Estimates for ideal, clean interfaces

Pna2₁ BiInO₃ (110)/Fm-3m LiF (100) interface
functional: estimated r²SCAN+rVV10
work of separation: 0.33 J/m^2

Be (0001)/B₂O₃ (01−11) interface
functional: estimated r²SCAN+rVV10
remark: this method failed a lab check: a work of adhesion's change between two substrates
work of separation: 0.19 J/m^2

F-43m CuI(100) on Pm-3m CsBr(100)
functional: estimated r²SCAN+rVV10
work of separation: 0.61 J/m^2

P63/mmc V2AlC(10-10) on Fm-3m PbSe(100)
functional: estimated r²SCAN+rVV10
remark: this method failed a lab check: work of separation
work of separation: 1.03 J/m^2

Fm-3m Pd (100)/Fd-3m LuIr₂ (111) interface
functional: estimated r²SCAN+rVV10
work of separation: 4.42 J/m^2

I4/mmm ZrAl₃ (001)/Fm-3m ThP (100) interface
functional: estimated r²SCAN+rVV10
work of separation: 2.28 J/m^2

P4/mmm MnPt (001)/I4/mmm Ba₂ZrO₄ (001) interface
functional: estimated r²SCAN+rVV10
remark: this method failed a lab check: work of separation
work of separation: 1.17 J/m^2

Cmcm Nb₂B₃ (010)/P4/nmm ZrSiSe (001) interface
functional: estimated r²SCAN+rVV10
work of separation: 2 J/m^2

I4/mmm Sr₂ZnN₂ (110)/Pmc2₁ AlInN₂ (110) [wurtzite (10-10)] interface
functional: estimated r²SCAN+rVV10
work of separation: 1.35 J/m^2

R-3c LaCuO3(11-20) on P4/mmm MnPd(101)
functional: estimated r²SCAN+rVV10
work of separation: 3.68 J/m^2

Fm-3m HoS (100)/C2/m AlNbO₄ (20-1) interface
functional: estimated r²SCAN+rVV10
remark: this method failed a lab check: work of separation
work of separation: 0.87 J/m^2

P4/mmm BaNb₄O₆ (001)/F-43m AlAs (100) interface
functional: estimated r²SCAN+rVV10
remark: this method failed a lab check: work of separation
work of separation: 1.64 J/m^2

Pm-3m MgAu (111)/P-31m Ta₂N (0001) interface
functional: estimated r²SCAN+rVV10
work of separation: 3.12 J/m^2

P-3m1 Ni₂In₃ (0001)/P-3m1 BaMg₂As₂ (0001) interface
functional: estimated r²SCAN+rVV10
remark: this method failed a lab check: work of separation
work of separation: 1.72 J/m^2

P63/mmc Ti(10-11) on P-3m1 Ba3MgNb2O9(01-11)
functional: estimated r²SCAN+rVV10
remark: this method failed a lab check: work of separation
work of separation: 3.1 J/m^2

P4/mmm FePt (101)/P-3m1 PdTe₂ (0001) interface
functional: estimated r²SCAN+rVV10
work of separation: 1.81 J/m^2